Learned estimates of DFT results for known or invented materials (not simulated directly)

When Nb2Sn6CN (Pmma, no. 51) is calculated with ML-r2SCAN, the sunlight absorbed by an opaque piece is 37.5 %.
We ran ML-r2SCAN on Ti3V9N10 (C2/m, no. 12) and found that its sunlight absorbed by an opaque piece is 39.0 %.
We ran ML-r2SCAN on Y2MnCu2 (C2/c) and found that its sunlight absorbed by an opaque piece is 39.5 %.
We ran ML-r2SCAN on InSn4Te5 (R-3m, no. 166) and found that its sunlight absorbed by an opaque piece is 33.3 %.